Learned estimates of DFT results for possibly hypothetical materials (not simulated directly).

[ML-r2SCAN+rVV10] Ge₁₅SiF₆₄ (12̄0) surface in P1: surface formation energy = 0.15 J m⁻²
[ML-r2SCAN] YTa₄VFe₆ (0001) surface in R3̄m: surface formation energy = 2.39 J m⁻²
[ML-r2SCAN] V₃Mo₂Ge₃ (101) surface in Amm2: surface formation energy = 1.85 J m⁻²
[ML-r2SCAN+rVV10] Mg8Se7S in F-43m, (211) surface: surface formation energy = 0.89 J m⁻²